Approximate values from a learned model for materials that may not exist (not simulated directly)

crystal  space group  theory  remark  result
Hf₆Co₅Cu  Immm, #71  ML-r2SCAN meta-GGA  -  predicted energy gap 0.00 eV
AgTeSe₂  P4/mmm, #123  ML-r2SCAN+rVV10  -  predicted energy gap 0.00 eV
FeNi₂Al₃  P4/mmm, #123  ML-r2SCAN meta-GGA  without LO-TO splitting  highest-frequency Γ mode without LO–TO splitting 385 cm^-1
Sr₂MnAsO₆  I4/m, #87  ML-HSE06 hybrid DFT  -  predicted energy gap 1.93 eV